These calculated values have been blurred a little, so none is exact

We ran approximate DFT-HSE06 on the Ti_Hf-Sc_Hf complex in ferroelectric orthorhombic HfO₂ (remark: the host may rearrange around Sc_Hf–Ti_Hf(+2); the host may rearrange around Sc_Hf(+1); the host may rearrange around Ti_Hf(+2)) and found that its binding energy (Fermi level at the host's own trapped hole's level, energy cost of separating the pair) is -0.02 eV.
We ran approximate DFT-HSE06 on the Fᵢ-P_N complex in GaN and found that its (+/3+) CTL above the VBM is 0.98 eV.
When the Zn_Ga-Be_Ga complex in beta-Ga₂O₃ (space group C2/m, no. 12) is calculated with approximate DFT-HSE06, the binding energy (EF at midgap, energy cost of separating the pair) is 0 eV.
We ran approximate DFT-HSE06 on the Zr_Al-Y_Al complex in alpha-Al₂O₃ (remark: some electrons of Y_Al–Zr_Al(-2) may be the host's own; some electrons of Y_Al–Zr_Al(-3) may be the host's own) and found that its (3−/2−) CTL above the VBM is 8.47 eV.
When the Oᵢ-W_Hf complex in ordered Hf₀.₅Zr₀.₅O₂ (space group Pc, no. 7) (an ordered alloy) is calculated with approximate DFT-HSE06, the acceptor ionization energy (−/0) is 3.35 eV.
We ran approximate DFT-HSE06 on the Al_Si-Al_Si complex in alpha-quartz SiO₂ (space group P3₂21, no. 154) and found that its binding energy (Al_Si′ + Al_Si× ⇌ (Al_Si-Al_Si)′, energy cost of separating the pair) is 0.46 eV.
We ran approximate DFT-r2SCAN on migration of the Ge_Si–Va_Si pair in 4H-SiC (doubly negative, unpaired electrons: 2) and found that its migration energy barrier Em parallel to the (0 0 1) plane is 3.45 eV.
We ran approximate DFT-HSE06 on the Si_Zr-La_Zr complex in monoclinic ZrO₂ (remark: the host may rearrange around La_Zr–Si_Zr(+1)) and found that its binding energy (La_Zr× + Si_Zr• ⇌ (La_Zr-Si_Zr)•, energy cost of separating the pair) is 1.1 eV.
We ran approximate DFT-HSE06 on the Zn_Si-C_Si complex in Si and found that its binding energy (C_Si× + Zn_Si′ ⇌ (C_Si-Zn_Si)′, energy cost of separating the pair) is 0.77 eV.
When the Si_C-B_C complex in diamond (C) is calculated with approximate DFT-HSE06, the acceptor ionization energy (−/0) is 1.23 eV.